Estimates, from a fitted model

Columns: ML-estimated volume modulus [GPa]; ML-estimated enthalpy of formation [eV/atom]; ML-estimated volume per atom [Å³]; ML-estimated highest zone-centre phonon frequency [meV]; ML-estimated Debye temperature θ_D [K]
NaBrO₂ 25 -0.76 16.3 93 236
Zn₂GeSi₀.₄Zr₀.₆N₄ 170 -0.72 11.8 110 540
IrN₆ 32 0.69 13.5 260 276
Ag₀.₉₂Sb₀.₀₈ 90 0.00 17.7 19 199
Eu₂Pt₂O₇ 200 -2.0 12.3 80 367
TiPtO₄ 230 -1.9 10.7 100 488
Na₃La₃VAg₃Se₁₀ 42 -1.3 25 32 201
TlCd₃In₆BS₁₄ 46 -0.71 23 72 218
Mo₄Bi₂O₁₅ 53 -1.8 14.0 120 283
Fe₀.₁Mn₀.₉ 110 -0.06 12.5 37 424
Zr₉Rh₄O₃ 170 -1.6 16.3 54 232
NaPt [C2/c] 80 -0.26 18.4 31 236
LuAu₃ 120 -0.65 18.6 19 185
Ho(BO₂)₃ [C2] 150 -3.1 9.7 180 602
Li2Cu3Sn0.25Ge4.75Se14 [P-1] 30 -0.46 24 46 208
ScH₃ 90 -0.52 7.7 200 708
Sr3Si2 38 -0.48 32 35 259
SnLaO₂I 38 -2.4 23 65 203
Cu₂AsHO₃F₂ 38 -1.3 12.2 260 253
ZrMoO₅ 44 -2.7 16.2 120 340
Ce(PF₆)F 30 -3.5 15.1 110 271
EuFe2Cu10 120 0.00 13.5 35 302
K₃AlAu₅ 41 -0.38 25 33 147
SrCu₃Zr₄O₁₂ 190 -2.9 11.5 91 549